Estimated by a model fitted to DFT

Within ML-predicted HSE06, a complex of a V_Hf vacancy and an extra, interstitial N atom in monoclinic HfO2 (remark: shallow levels aren't counted) is found to have a transition level above valence band (+1/-1) of 1.95 eV.
A complex of Be at a site normally held by Al and interstitial C at nearest-neighbour separation in α-Al2O3 was studied in ML-predicted HSE06 (remark: shallow levels aren't counted), where its thermodynamic charge transition level (+1/0) from the valence band equals 3.42 eV.
Within ML-HSE06, Nb on Ga's site next to interstitial N in wurtzite GaN (P63mc) (remark: shallow levels aren't counted) is found to have a +1/0 charge-state transition energy above the VBM of 2.52 eV.
The N_O-K_i pair in HfZrO4 (Pc) (an ordered alloy) was studied in ML-HSE06 (remark: shallow levels aren't counted), where its transition level above valence band (+6/+4) equals 1.06 eV.